Machine-learning estimates, not calculations

estimated r²SCAN+rVV10 run on Bi2Ru2O7 (110)/MgTe2 (110) interface (remark: this method failed a lab check: work of separation) finished: work of separation = 1.4 J/m²
estimated r²SCAN+rVV10 run on P21/m ZrTe3(001) on Fm-3m LaH2(110) finished: work of separation = 1.3 J/m²